These calculated values have been blurred a little, so none is exact

{"compound": "zinc-blende InP", "system": "O_P-Sn_In complex", "method": "approximate HSE06", "neutral-state association energy [eV]": 0.6}
{"compound": "monoclinic HfO2", "system": "Sc_Hf-Ti_Hf pair", "method": "approximate HSE06", "reaction energy gain for Sc_Hf(-1) + Ti_Hf(-2) → Sc_Hf–Ti_Hf(-3) [eV]": -0.65}
{"compound": "diamond (C)", "system": "B_C substitutional defect and B substituting for C on neighbouring sites", "method": "approximate HSE06", "binding energy with pair and constituents neutral [eV]": 1.73}
{"compound": "4H-SiC", "space_group": "P63mc", "system": "Ge on Si's site next to vanadium (V, which isn't a vacancy) on Si's site", "method": "approximate DFT-HSE06", "binding energy (positive if they attract) (between neutral defects) [eV]": 0.73}
{"compound": "wurtzite GaN", "system": "Sn on Ga's site next to a vacancy of Ga", "method": "approximate HSE06", "neutral-state association energy [eV]": 2.51}
{"compound": "zircon (ZrSiO4)", "system": "V_O-V_Zr pair", "method": "approximate HSE06", "remark": "v_O–v_Zr(-4) may not be converged; v_Zr(-4) may not be converged", "binding energy at E_F = the host's own trapped electron's level [eV]": -0.08}
{"compound": "β-Ga2O3", "space_group": "C2/m", "system": "substitutional Be on the Ga site paired with one Li atom in place of a host Ga atom at nearest-neighbour distance", "method": "approximate HSE06", "energy released by the reaction Be_Ga(0) + Li_Ga(0) → Be_Ga–Li_Ga(0) [eV]": 0.54}
{"compound": "hexagonal La2O3", "system": "F on O's site next to Si on La's site", "method": "approximate HSE06", "remark": "some electrons of F_O–Si_La(-5) may be the host's own; F_O–Si_La(-5) may not be converged; the host may rearrange around F_O–Si_La(-5)", "fixed-charge binding energy (q = -5) [eV]": 2.32}
{"compound": "zinc-blende GaAs", "system": "Te substituting for As next to a vacancy on the Ga site", "method": "approximate HSE06", "remark": "v_Ga can rearrange into a lower defect", "binding energy (attraction positive) for Te_As(+1) + v_Ga(-1) → Te_As–v_Ga(0) [eV]": 1.24}
{"compound": "diamond-cubic Ge", "system": "N at a site normally held by Ge immediately neighbouring the F_i defect", "method": "approximate HSE06", "binding energy evaluated at the valence band's top [eV]": 1.45}
{"compound": "w-AlN", "system": "C on N's site next to Mg on Al's site", "method": "approximate HSE06", "binding energy, neutral complex from neutral partners [eV]": 0.42}
{"compound": "monoclinic ZrO2", "system": "N at a site normally held by O with one Sc atom in place of a host Zr atom as its nearest neighbour", "method": "approximate HSE06", "binding energy (positive if they attract) (N_O(-1) + Sc_Zr(-1) → N_O–Sc_Zr(-2)) [eV]": -0.53}
{"compound": "zinc-blende GaP", "space_group": "F-43m", "system": "1NN complex of a vacant Ga site with one Cd atom in place of a host Ga atom", "method": "approximate HSE06", "remark": "Cd_Ga–v_Ga can rearrange into a lower defect; v_Ga can rearrange into a lower defect", "energy released by the reaction Cd_Ga(-1) + v_Ga(-1) → Cd_Ga–v_Ga(-2) [eV]": 0.46}
{"compound": "alpha-Al2O3", "space_group": "R-3c", "system": "C_Al-Ti_Al pair", "method": "approximate HSE06", "remark": "C_Al–Ti_Al(-1) has rearranged away from the named sites", "stabilization energy of the pair in C_Al(-1) + Ti_Al(0) → C_Al–Ti_Al(-1) [eV]": 0.91}
{"compound": "zinc-blende AlAs", "system": "Be on Al's site next to a vacancy of Al", "method": "approximate HSE06", "remark": "Be_Al–v_Al can rearrange into a lower defect; v_Al can rearrange into a lower defect", "pair binding energy (Be_Al(-1) + v_Al(-1) → Be_Al–v_Al(-2)) [eV]": -0.52}
{"compound": "zinc-blende SiGe", "system": "P_Si-Sn_Ge pair, an ordered alloy", "method": "approximate HSE06", "remark": "P_Si–Sn_Ge(+1) can rearrange into a lower defect; P_Si(+1) can rearrange into a lower defect; Sn_Ge(0) can rearrange into a lower defect", "binding energy (positive if they attract) (between neutral defects) [eV]": -0.21}
{"compound": "InGaZnO4", "space_group": "P2/m", "system": "first-neighbour pair formed by a single In vacancy and W at a site normally held by In, an ordered alloy", "method": "approximate HSE06", "remark": "W_In(+3) may not be converged", "binding energy at E_F = mid-gap [eV]": 3.49}
{"compound": "BN", "space_group": "F-43m", "system": "Mg on the B site paired with substitutional O on the N sublattice", "method": "approximate HSE06", "E_B (neutral) [eV]": 6.71}
{"compound": "fluorite CaF2", "system": "F interstitial adjacent to La on the Ca sublattice", "method": "approximate HSE06", "remark": "the host may rearrange around La_Ca–F_i(-2); the host may rearrange around La_Ca(-2); some electrons of La_Ca(-2) may be the host's own; a lower state of La_Ca(-2) may be missing", "Fermi-level-dependent binding energy at the conduction band's bottom [eV]": -0.06}
{"compound": "anatase TiO2", "system": "first-neighbour pair formed by one Y atom in place of a host Ti atom and the F_O substitutional defect", "method": "approximate HSE06", "binding energy (positive if they attract) (Fermi level at the conduction band's bottom) [eV]": 0.46}
{"compound": "HfZrO4", "space_group": "Pc", "system": "complex of a zirconium vacancy and interstitial hydrogen, an ordered alloy", "method": "approximate HSE06", "remark": "v_Zr–H_i(-5) may not be converged; v_Zr can rearrange into a lower defect", "binding energy (positive if they attract) (Fermi level at the conduction band's bottom) [eV]": -0.07}
{"compound": "silicon", "system": "Sn_Si-H_i pair", "method": "approximate HSE06", "binding energy (positive if they attract) (Sn_Si(0) + H_i(+1) → Sn_Si–H_i(+1)) [eV]": -0.06}
{"compound": "quartz (SiO2)", "space_group": "P3221", "system": "complex of a S_O substitution and tin replacing a silicon atom", "method": "approximate HSE06", "remark": "S_O–Sn_Si(+3) may not be converged; S_O(+2) may not be converged; the host may rearrange around S_O(+2)", "binding energy (positive if they attract) (Fermi level at the valence band's top) [eV]": 2.7}
{"compound": "bixbyite Y2O3", "system": "Zr occupying one Y site and the F-on-O substitution side by side", "method": "approximate HSE06", "binding energy (positive if they attract) (F_O(+1) + Zr_Y(+1) → F_O–Zr_Y(+2)) [eV]": -0.54}
{"compound": "bixbyite In2O3", "system": "W at an In site beside substitutional Ge on the In sublattice", "method": "approximate HSE06", "binding energy of the pair in charge state +4 [eV]": -0.49}
{"compound": "hafnon, HfSiO4", "system": "V_Hf defect and Ti on the Hf sublattice on neighbouring sites", "method": "approximate HSE06", "remark": "the host may rearrange around Ti_Hf–v_Hf(+2); the host may rearrange around v_Hf(+2)", "defect-pair binding energy for Ti_Hf(0) + v_Hf(+2) → Ti_Hf–v_Hf(+2) [eV]": 1.11}
{"compound": "orthorhombic Si2N2O", "system": "single B atom replacing Si and substitutional O on the N site side by side", "method": "approximate HSE06", "binding energy at E_F = the valence band's top [eV]": 0.95}
{"compound": "wurtzite ZnO", "system": "Sn on Zn's site next to Sn on Zn's site", "method": "approximate HSE06", "remark": "Sn_Zn–Sn_Zn(+4) may not be converged", "equilibrium binding energy at the valence band's top [eV]": -1.23}
{"compound": "rhombohedral LaAlO3", "space_group": "R-3c", "system": "Mg_Al substitutional defect adjacent to substitutional Mg on the Al site", "method": "approximate HSE06", "complex binding energy with E_F at mid-gap [eV]": -0.4}
{"compound": "rutile SnO2", "space_group": "P42/mnm", "system": "1NN complex of one Ta atom in place of a host Sn atom with Al substituting for Sn", "method": "approximate HSE06", "fixed-charge binding energy for Al_Sn(-1) + Ta_Sn(+1) → Al_Sn–Ta_Sn(0) [eV]": 0.86}